Surrogate-model predictions

Ga atom at an interstitial site [+3] in CaF2 in Fm-3m (fluorite-type) was studied in estimated r2SCAN, where its diffusion barrier equals 1.86 eV.